amorphous SiO₂/HfO₂ stack with an oxide layer whose cations are 50% tantalum and 50% uranium; ML-r²SCAN (remark: a learned potential made the glass; this method failed a lab check; the HfO2 is largely crystalline); Vth change: -0.264 V
Si (111) with a Ti₃AlC₂ overlayer, with segregated Mo; ML-r²SCAN; energy per unit interface area: -0.95 J m-2
Ga8SiO14 in Pmc21; ML-r²SCAN; εs: 8.5
amorphous SiO2/HfO2 with an oxide layer of 50% Mg and 50% In; ML-r²SCAN (remark: a learned potential made the glass; this method failed a lab check; the HfO2 is largely crystalline); Vth change: -0.264 V